## PdGa2 (space group #62)
ML-DFT (r2SCAN) results
plasma frequency: 5.5 eV

## amorphous Al71B16Si13 oxynitride with 5% N
ML-r2SCAN+rVV10 results
remark: a learned potential made the glass
E: 130 GPa

## amorphous Y2O3-Nb2O5 (molar ratio 73:27)
ML-r2SCAN with HSE06's shift results
remark: a learned potential made the glass; this method failed a lab check
predicted Tauc-plot optical bandgap: 4.6 eV

## Y24ZrAs7Te24 (space group #8)
ML-r2SCAN+rVV10 results
formation energy per atom: -1.7 eV per atom